crystal	space group	functional	direct absorption edge (α = 10 μm⁻¹) [eV]
PbNa2I2Cl2	C2/m, monoclinic	ML-r2SCAN+rVV10 shifted to the HSE06 gap	4.23
Na2P3	C2/m	ML-r2SCAN shifted to the HSE06 gap	2.34
alpha-zirconium tungstate	-	ML-r2SCAN shifted to the HSE06 gap	5.53
Ni6FeO7	C2/c	ML-r2SCAN+U shifted to the HSE06 gap	4.05
C6H12Cl2GeSe2	Cmc21, orthorhombic	ML-r2SCAN+rVV10 shifted to the HSE06 gap	3.63
Ba3Bi2TeO9	P-3c1, trigonal	ML-r2SCAN shifted to the HSE06 gap	3.71
monazite terbium phosphate	-	ML-r2SCAN shifted to the HSE06 gap	8.29
TaVIr2Ge2	Pm, monoclinic	ML-r2SCAN shifted to the HSE06 gap	2.15
Na2BiF5	C2/c	ML-r2SCAN shifted to the HSE06 gap	6.27
NaHgNiAtO6	P312, trigonal	ML-r2SCAN+U shifted to the HSE06 gap	2.79
K2MgThSe4	P2/m, monoclinic	ML-r2SCAN+rVV10 shifted to the HSE06 gap	3.65
La2ZrTe5	Pnma, orthorhombic	ML-r2SCAN+rVV10 shifted to the HSE06 gap	1.78
Fr2PbCl6	P-3m1, trigonal	ML-r2SCAN shifted to the HSE06 gap + SOC	3.12
BaCu4AuO7	P1, triclinic	ML-r2SCAN+U shifted to the HSE06 gap	1.91
Li(BF4)F	P4/n	ML-r2SCAN shifted to the HSE06 gap	4.82
C12H10N2O2	P21, monoclinic	ML-r2SCAN+rVV10 shifted to the HSE06 gap	4.02
Na4Mo2O9	P21/c, monoclinic	ML-r2SCAN shifted to the HSE06 gap	5.01
Na3Mg2AgF8	P-4	ML-r2SCAN shifted to the HSE06 gap	8.27
Zn3Ni2Co4O12	C2/c, monoclinic	ML-r2SCAN+U shifted to the HSE06 gap	2.43
Li2B2SeS3	C2, monoclinic	ML-r2SCAN shifted to the HSE06 gap	4.80
BiIn2TaO8	P21/c, monoclinic	ML-r2SCAN shifted to the HSE06 gap	3.31
Ca3DyV2I3O17	C2/c, monoclinic	ML-r2SCAN shifted to the HSE06 gap	4.69
Cs2CeBr6	Fm-3m, cubic	ML-r2SCAN+rVV10 shifted to the HSE06 gap	2.93
ScSbSe3	P21/m, monoclinic	ML-r2SCAN+rVV10 shifted to the HSE06 gap	2.19
Rb2SrCr2O8	R-3m, rhombohedral	ML-r2SCAN shifted to the HSE06 gap	4.56
Cs2MnSn2Se6	P21/c, monoclinic	ML-r2SCAN+rVV10 shifted to the HSE06 gap	2.89
K2RbHfBe2In3F16	Pm, monoclinic	ML-r2SCAN shifted to the HSE06 gap	3.84
LiTiIn2H2O6	P-1	ML-r2SCAN shifted to the HSE06 gap	4.04
SrBeO2	P3121, trigonal	ML-r2SCAN shifted to the HSE06 gap	6.93
P2N7H12I	P-1, triclinic	ML-r2SCAN+rVV10 shifted to the HSE06 gap	6.42
BiInCuBr6	P-31c, trigonal	ML-r2SCAN+rVV10 shifted to the HSE06 gap	2.16
AgAlHfS4	Imma, orthorhombic	ML-r2SCAN shifted to the HSE06 gap	2.81